{"compound": "W₅V₉Se₂₄", "space_group": "#6", "method": "ML-r2SCAN", "intrinsic resistivity at 300 K [uOhm cm]": 174}
{"compound": "Pt₈Ag₂Ni₄CuFe₉", "space_group": "#123", "method": "ML-PBEsol", "intrinsic resistivity at 300 K [uOhm cm]": 5.5}
{"compound": "AlZr₃N", "space_group": "#63", "method": "ML-r2SCAN", "intrinsic resistivity at 300 K [uOhm cm]": 32.0}
{"compound": "InFe₄Ge₇", "space_group": "#119", "method": "ML-r2SCAN", "intrinsic resistivity at 300 K [uOhm cm]": 112}
{"compound": "Sn₅Zr₆Dy₄", "space_group": "#18", "method": "ML-r2SCAN", "intrinsic resistivity at 300 K [uOhm cm]": 125}
{"compound": "Ag₅S₃", "space_group": "#215", "method": "ML-r2SCAN", "intrinsic resistivity at 300 K [uOhm cm]": 100}
{"compound": "Pt₉V₂Ta₄", "space_group": "#167", "method": "ML-r2SCAN", "intrinsic resistivity at 300 K [uOhm cm]": 72}
{"compound": "Al₂La₈As₃C₃", "space_group": "#194", "method": "ML-r2SCAN", "intrinsic resistivity at 300 K [uOhm cm]": 197}
{"compound": "SrIn₃O", "space_group": "#63", "method": "ML-r2SCAN", "intrinsic resistivity at 300 K [uOhm cm]": 33.9}
{"compound": "GeSeS₃", "space_group": "#166", "method": "ML-PBEsol", "intrinsic resistivity at 300 K [uOhm cm]": 54}
{"compound": "Ni2PtSi6", "space_group": "Immm", "method": "ML-r2SCAN", "intrinsic resistivity at 300 K [uOhm cm]": 13.6}
{"compound": "Ru₃Pd₃Ir₆K₂", "space_group": "#12", "method": "ML-r2SCAN", "intrinsic resistivity at 300 K [uOhm cm]": 39.9}
{"compound": "BaLiLaSn2N2", "space_group": "P-3m1", "method": "ML-r2SCAN", "intrinsic resistivity at 300 K [uOhm cm]": 48}
{"compound": "ordered Ti₂.₅Zr₀.₅C₂", "space_group": "#12", "method": "ML-r2SCAN", "intrinsic resistivity at 300 K [uOhm cm]": 68}
{"compound": "Nb8GaC4", "space_group": "C2/m", "method": "ML-r2SCAN", "intrinsic resistivity at 300 K [uOhm cm]": 80}
{"compound": "Y₅Sb₃", "space_group": "#129", "method": "ML-PBEsol", "intrinsic resistivity at 300 K [uOhm cm]": 47}
{"compound": "WTaB₂", "space_group": "#119", "method": "ML-r2SCAN", "intrinsic resistivity at 300 K [uOhm cm]": 14.9}
{"compound": "CuHf₂", "space_group": "#139", "method": "ML-r2SCAN", "intrinsic resistivity at 300 K [uOhm cm]": 27.3}
{"compound": "D019 AlTi₃", "method": "ML-r2SCAN", "intrinsic resistivity at 300 K [uOhm cm]": 52}
{"compound": "Rh₄BaSi₂", "space_group": "#62", "method": "ML-PBEsol", "intrinsic resistivity at 300 K [uOhm cm]": 63}
{"compound": "Hf₅SiN₃", "space_group": "#186", "method": "ML-PBEsol", "intrinsic resistivity at 300 K [uOhm cm]": 64}
{"compound": "Cd2Tl5", "space_group": "I4/mmm", "method": "ML-r2SCAN", "intrinsic resistivity at 300 K [uOhm cm]": 29.0}
{"compound": "LaMgPt2Zn2", "space_group": "P-3m1", "method": "ML-r2SCAN", "intrinsic resistivity at 300 K [uOhm cm]": 21.0}
{"compound": "SrC6", "space_group": "P41212", "method": "ML-r2SCAN", "intrinsic resistivity at 300 K [uOhm cm]": 29.6}
{"compound": "ZrCoN", "space_group": "#187", "method": "ML-r2SCAN", "intrinsic resistivity at 300 K [uOhm cm]": 47}
{"compound": "AuMgBa₃", "space_group": "#12", "method": "ML-PBEsol", "intrinsic resistivity at 300 K [uOhm cm]": 115}
{"compound": "Al₂Dy", "space_group": "#194", "method": "ML-r2SCAN", "intrinsic resistivity at 300 K [uOhm cm]": 43.7}
{"compound": "LaCoSiN", "space_group": "P4/nmm", "method": "ML-r2SCAN", "intrinsic resistivity at 300 K [uOhm cm]": 29.0}
{"compound": "V₃Sb₅Te₆", "space_group": "#139", "method": "ML-r2SCAN", "intrinsic resistivity at 300 K [uOhm cm]": 97}
{"compound": "MnAl2Ni3Pt4S2", "space_group": "P4/mmm", "method": "ML-r2SCAN", "intrinsic resistivity at 300 K [uOhm cm]": 35.6}
{"compound": "SnGa₆Mg", "space_group": "#123", "method": "ML-r2SCAN", "intrinsic resistivity at 300 K [uOhm cm]": 12.3}
{"compound": "Ti4Ir5Zn", "space_group": "P4/mmm", "method": "ML-r2SCAN", "intrinsic resistivity at 300 K [uOhm cm]": 29.1}